crystal  symmetry  case  theory  remark  result
Mg₃₀FeVO₃₂  P4/mmm, no. 123  neutral oxygen vacancy (Vac_{O}), O-rich conditions  ML-DFT (r2SCAN)  -  formation energy E_f 6.4 eV
La17Sc6SbO36  P1  -  ML-hybrid DFT (HSE06)  -  high-frequency relative permittivity 4.0
LaSb/a-ZrO₂ interface  -  -  ML-DFT (r2SCAN)  a learned potential made the glass; this method failed a lab check  metal gate effective work function 3.6 eV
Ni₄₇W₅₃ amorphous alloy  -  -  ML-DFT (r2SCAN)  a learned potential made the glass  density (d) 15.6 g/cm3